Estimated by a model fitted to DFT

ML-predicted r²SCAN+rVV10 run on YMg (100) grown on NiAl (110) finished: ideal work of separation = 2.61 J m⁻²
ML-predicted r²SCAN+rVV10 run on Yb (100) grown on GaP (100) (remark: this method failed a lab check: work of separation) finished: ideal work of separation = 3.04 J m⁻²
ML-predicted r²SCAN+rVV10 run on Au (110) grown on ZnGa2Te4 (001) (remark: this method failed a lab check: work of separation) finished: ideal work of separation = 1.46 J m⁻²
ML-predicted r²SCAN+rVV10 run on CsPbCl3 (100) grown on SrZnO2 (001) finished: ideal work of separation = 1.24 J m⁻²
ML-predicted r²SCAN+rVV10 run on NbIr3 (111) grown on ScNi2 (111) finished: ideal work of separation = 4.88 J m⁻²
ML-predicted r²SCAN+rVV10 run on CsF (100) grown on rhombohedral InSe (0001) finished: ideal work of separation = 0.17 J m⁻²
ML-predicted r²SCAN+rVV10 run on Na (110) grown on ScF3 (100) (remark: this method failed a lab check: work of separation) finished: ideal work of separation = 0.63 J m⁻²
ML-predicted r²SCAN+rVV10 run on Tl (0001) grown on rhombohedral Al2O3 (0001) (remark: this method failed a lab check: work of separation) finished: ideal work of separation = 0.83 J m⁻²
ML-predicted r²SCAN+rVV10 run on fcc Co (100) grown on TaGe2 (10-10) finished: ideal work of separation = 3.74 J m⁻²
ML-predicted r²SCAN+rVV10 run on BiOF (001) grown on SrZnF4 (101) finished: ideal work of separation = 0.68 J m⁻²
ML-predicted r²SCAN+rVV10 run on R-3c LaAlO3(10-14) on F-43m CuCl(110) finished: ideal work of separation = 0.79 J m⁻²
ML-predicted r²SCAN+rVV10 run on TlBr (100) grown on SrHfO3 (010) finished: ideal work of separation = 0.79 J m⁻²
ML-predicted r²SCAN+rVV10 run on Pm-3m YAg(110) on C2/c NdNbO4(010) (remark: this method failed a lab check: work of separation) finished: ideal work of separation = 1.68 J m⁻²
ML-predicted r²SCAN+rVV10 run on Ni (100) grown on Ni2Si (100) finished: ideal work of separation = 4.32 J m⁻²
ML-predicted r²SCAN+rVV10 run on Ti5Se4 (110) grown on Sc5Ge3 (0001) finished: ideal work of separation = 1.69 J m⁻²
ML-predicted r²SCAN+rVV10 run on YbHg (100) grown on Hf (10-11) finished: ideal work of separation = 2.64 J m⁻²
ML-predicted r²SCAN+rVV10 run on NdGa2 (10-11) grown on LaCu2 (10-11) finished: ideal work of separation = 2.31 J m⁻²
ML-predicted r²SCAN+rVV10 run on film of Pd (111) on MgWO4 (010) (remark: this method failed a lab check: a work of adhesion's change between two substrates) finished: ideal work of separation = 0.89 J m⁻²
ML-predicted r²SCAN+rVV10 run on BaO2 (001) grown on AlP (100) finished: ideal work of separation = 1.3 J m⁻²
ML-predicted r²SCAN+rVV10 run on P4/mmm MnIr(112) on P-3m1 Ge2Sb2Te5(0001) (remark: this method failed a lab check: work of separation) finished: ideal work of separation = 1.72 J m⁻²
ML-predicted r²SCAN+rVV10 run on Cmcm HfGe2(010) on P-31m SrSb2O6(10-12) (remark: this method failed a lab check: work of separation) finished: ideal work of separation = 2.27 J m⁻²
ML-predicted r²SCAN+rVV10 run on Ti (0001) grown on V3Sb (111) finished: ideal work of separation = 4.29 J m⁻²
ML-predicted r²SCAN+rVV10 run on Pt (110) grown on YZn (111) finished: ideal work of separation = 5.46 J m⁻²
ML-predicted r²SCAN+rVV10 run on P63/mmc Hf(10-10) on P42/mnm IrO2(110) finished: ideal work of separation = 6.11 J m⁻²
ML-predicted r²SCAN+rVV10 run on Pt2Si (101) grown on CoSn2 (110) finished: ideal work of separation = 2.09 J m⁻²
ML-predicted r²SCAN+rVV10 run on Pnma ZrPtGe(001) on P4/mmm CuAu(110) finished: ideal work of separation = 3.18 J m⁻²
ML-predicted r²SCAN+rVV10 run on BP (110) grown on YNiBi (110) finished: ideal work of separation = 1.96 J m⁻²
ML-predicted r²SCAN+rVV10 run on WSi2 (001) grown on Nb5Si3 (100) finished: ideal work of separation = 4.18 J m⁻²
ML-predicted r²SCAN+rVV10 run on Ga (111) grown on AuSn (10-10) finished: ideal work of separation = 1.38 J m⁻²
ML-predicted r²SCAN+rVV10 run on Na (100) grown on Pt2Si3 (10-10) finished: ideal work of separation = 1.44 J m⁻²
ML-predicted r²SCAN+rVV10 run on NbAs (001) grown on Cu6Sn5 (001) finished: ideal work of separation = 3.4 J m⁻²
ML-predicted r²SCAN+rVV10 run on RuB2 (100) grown on TiSi2 (001) [Fddd] finished: ideal work of separation = 3.76 J m⁻²